1. ScAl₂Si₂ (P3̄m1), aluminum interstitial migration, path: the easiest: ML-r2SCAN on a learned potential's paths diffusion energy barrier 0.6 eV
2. CaMgAu (Pnma), gold vacancy (Vac(Au)) diffusion, path: the easiest: ML-r2SCAN on a learned potential's paths diffusion energy barrier 1.8 eV